(101) ReZn5In surface in Immm / an ML model of the study of adsorption in HSE06 (starting from r2SCAN's structures) / HSE06 adsorption energy of O -0.03 eV
RbCeCl6 in R-3, (11-20) surface / ML-RPBE / Ead of O using RPBE 2.92 eV
(111) Sr3Bi2Te3Se3 surface in P1 / an ML model of the study of adsorption in HSE06 (starting from r2SCAN+rVV10's structures) / HSE06 adsorption energy of H 0.57 eV
Ga2Re3Si6NiIr4 in Amm2, (001) surface / ML-RPBE / Ead of O using RPBE 0.13 eV
ZnCoP in P-62m, (11-21) surface / an ML model of the study of adsorption in HSE06+D4 (starting from r2SCAN's structures) / energy of adsorption of OH from the D4-corrected HSE06 hybrid functional -0.62 eV
(100) Ag3NbSe4 surface in P-43m / an ML model of the study of adsorption in HSE06+D4 (starting from r2SCAN's structures) / energy of adsorption of CO from the D4-corrected HSE06 hybrid functional -0.88 eV
Mg2ZrTi in P4mm, (001) surface / an ML model of the study of adsorption in HSE06 (starting from r2SCAN's structures) / HSE06 adsorption energy of H -0.26 eV
(001) TiCr2Ir3 surface in Pmma / ML-RPBE / Ead of O using RPBE -0.62 eV